- FeB-structured HfSi(111)–Re(0001) interface: ML-r²SCAN+rVV10 (remark: this method failed a lab check) reversible work per unit area to separate the interface into two free surfaces 4.22 J/m²
- Pb(001) on YTaO4(−111) (M′-fergusonite structure): ML-r²SCAN+rVV10 (remark: this method failed a lab check) reversible work per unit area to separate the interface into two free surfaces 0.36 J/m²
- orthorhombic perovskite-structured LaGaO₃(010)–W(110) interface: ML-r²SCAN+rVV10 (remark: this method failed a lab check) reversible work per unit area to separate the interface into two free surfaces 2.95 J/m²
- rhenium diboride-structured ReB₂(11−20)–Zn(0001) interface: ML-r²SCAN+rVV10 (remark: this method failed a lab check) reversible work per unit area to separate the interface into two free surfaces 2.87 J/m²